Approximate values from a learned model for known or invented materials

monolayer PtSe2 on 1T-TaSe2 by ML-r²SCAN+rVV10 → work of adhesion W_adh for rigid separation 0.29 J/m^2
monoclinic Ac3 Ge1 Li1 Te3 in P21/c, for T = 300 K by ML-DFT (r2SCAN) → κ_L (isotopically pure) 3.16 W/m·K
glassy Sc–Si–Mg–Ti–O (17.6 at.% Sc, 13.5 at.% Si, 3.8 at.% Mg, 2.6 at.% Ti and 62.5 at.% O) by ML-DFT (r2SCAN) (remark: a learned potential made the glass) → formation energy per atom (ΔE_f) -3.28 eV/atom
Li2MgNpSe4 in P21/c, (011) surface, from the bulk band edges by ML-hybrid DFT (HSE06) → IP 5.80 eV
Si(111) with a V2C overlayer by ML-r²SCAN with HSE06 band edges (remark: this method failed a lab check) → barrier height Φ_Bn 0.48 eV
triclinic Cr1 O7 P2 Zn1 in P-1 by ML-r²SCAN+U → m_e* 2.22 mₑ
hexagonal BaAgP(0001) grown on cubic La2O3(110) by ML-r²SCAN+rVV10 with HSE06 band edges → VBO (film relative to the substrate) 3.57 eV
Y2Pd3Si5 in Ibam by ML-DFT (r2SCAN) → enthalpy of formation -0.82 eV/atom